Machine-learning estimates, not calculations

compound  space group  case  functional  remark  result
2H-MoS2  P63/mmc  Sc on the Mo sublattice adjacent to the O-on-S substitution  ML-HSE06  -  binding energy (attraction positive) for O_S(0) + Sc_Mo(-2) → O_S–Sc_Mo(-2) 0.5 eV
zinc-blende InP  -  Ti on In's site next to a vacancy of In  ML-HSE06  shallow levels aren't counted  transition level for 0/-1 relative to the VBM 0.39 eV
bixbyite Y2O3  -  interstitial Hf [0]  estimated HSE06  -  migration energy 1.78 eV
alpha-SnO  P4/nmm  La on the Sn sublattice next to the Be_Sn substitutional defect  estimated HSE06  -  pair binding energy (Be_Sn(0) + La_Sn(-1) → Be_Sn–La_Sn(-1)) 0.77 eV
monoclinic HfO2  -  substitutional N impurity at the O site paired with interstitial vanadium  ML-HSE06  -  binding energy (positive if they attract) (N_O(-1) + vanadium_i(+1) → N_O–vanadium_i(0)) 0.77 eV
diamond  -  K_C substitution paired with a Ni interstitial  ML-predicted HSE06  shallow levels aren't counted  ε(+2/+1) measured down from the conduction band edge 5.11 eV
HfZrO4  Pc  nearest-neighbour configuration of the In_Hf substitutional defect and N substituting for O, an ordered alloy  surrogate HSE06  -  stabilization energy of the pair in In_Hf(-1) + N_O(+4) → In_Hf–N_O(+3) 1.42 eV
wurtzite GaN  -  Mn on Ga's site next to Nb on Ga's site  estimated HSE06  -  binding energy when E_F lies at mid-gap 1.23 eV
beta-Si3N4  -  nearest-neighbor pair of a Li interstitial and an extra, interstitial Li atom  ML-predicted HSE06  -  binding energy associated with Li_i(-1) + Li_i(+1) → Li_i–Li_i(0) 1.82 eV
baddeleyite (zirconium(IV) oxide)  -  H interstitial defect next to a vanadium interstitial defect  surrogate HSE06 hybrid DFT  shallow levels aren't counted  charge-state transition level (+/0) referenced to the VBM 3.56 eV
fluorite CaF$_{2}$  -  vanadium interstitial adjacent to Si replacing F  ML-estimated HSE06 hybrid DFT  -  binding energy (> 0 is attractive) for Si$_\text{F}$′ + vanadium$_\text{i}^{••}$ ⇌ (Si$_\text{F}$–vanadium$_\text{i}$)$^{•}$ 2.76 eV
4H-SiC  -  As interstitial with charge +1  estimated r2SCAN  -  diffusion barrier 2.35 eV
TiO2  I41/amd  interstitial Pt atom with charge +4, anatase  ML-predicted r2SCAN  -  migration energy 1.84 eV
α-Al2O3  R-3c  S at a site normally held by O with a vacancy on the O sublattice as its nearest neighbour  ML-predicted HSE06  -  binding energy (positive if they attract) (S_O(0) + v_O(+2) → S_O–v_O(+2)) 1.06 eV
B4 ZnO  -  nearest-neighbor pair of Ta on the Zn site and Sn substituting for Zn  ML-HSE06  shallow levels aren't counted  +3/+2 charge-state transition energy above the VBM 1.72 eV
ZrSiO4  I41/amd  substitutional O on the Si site in the first coordination shell of one Li atom in place of a host Si atom  surrogate HSE06  -  binding energy of the -3 complex 0.7 eV
rock-salt MgO  -  one Zn atom in place of a host Mg atom paired with a single Ga atom replacing Mg at nearest-neighbour distance  ML-HSE06  -  binding energy with the Fermi level at mid-gap 0.09 eV
alpha-quartz SiO2  P3221  nearest-neighbor pair of a F interstitial and Sr in place of one Si atom  ML-estimated HSE06  -  binding energy of the -1 complex 2.01 eV
β-Ga2O3  -  Si occupying one Ga site directly beside interstitial Mn  ML-HSE06  shallow levels aren't counted  position of the +3/+2 level above the VBM 2.27 eV
wurtzite AlN  P63mc  single Mo atom replacing Al with an extra N atom between lattice sites as its nearest neighbour  estimated HSE06  -  binding energy (positive if they attract) (Mo_Al(+2) + N_i(+1) → Mo_Al–N_i(+3)) -0.59 eV
bixbyite In2O3  Ia-3  extra F atom between lattice sites directly beside the O_i defect  ML-HSE06  -  defect-pair binding energy for F_i(-1) + O_i(+1) → F_i–O_i(0) 0.73 eV
diamond-cubic Ge  -  Mg on the Ge sublattice with Mg substituting for Ge as its nearest neighbour  ML-HSE06  -  binding energy (positive if they attract) (Mg_Ge(-2) + Mg_Ge(-2) + 3 h⁺ → Mg_Ge–Mg_Ge(-1)) -0.08 eV
hafnon, HfSiO4  -  Sn_Hf-N_i pair  ML-estimated HSE06  -  charge-conserving binding energy for Sn_Hf(0) + N_i(-1) → Sn_Hf–N_i(-1) 0.3 eV
zinc-blende ZnSe  -  Li_Zn-Li_Zn complex  estimated HSE06  -  binding energy, neutral complex from neutral partners -0.1 eV